ML-DFT (r2SCAN) predicts that monoclinic ordered K0.5Li0.5F2 (space group C2/c) has a bulk modulus K of 27.2 GPa.

ML-DFT (r2SCAN) gives trigonal Ca2AgSn6 (space group P-3m1) a bulk modulus K of 48.0 GPa.

ML-DFT (r2SCAN) gives Sr2Bi2O5 (space group I-42m) a bulk modulus K of 47.8 GPa.

ML-DFT (r2SCAN) gives Ba3SrLa3YPt16 (space group Pm-3m) a bulk modulus K of 121 GPa.